# Properties predicted by machine learning for known or invented materials

1. Ba$_{13}$Rh$_{14}$O$_{42}$ (P$\bar{1}$): ML-r2SCAN shear modulus 44 GPa
2. AlHfVO$_6$(10$\bar{1}$) surface (C2): ML-r2SCAN surface energy 1.1 J/m²
3. Ba4PdP2 (I-42d), neutral Ba vacancy, Ba-rich: ML-r2SCAN+rVV10 formation energy 2.7 eV
4. NiAl(110) on CaMoO4(112) (scheelite structure): ML-r2SCAN+rVV10 (remark: this method failed a lab check) work of separation 0.7 J/m²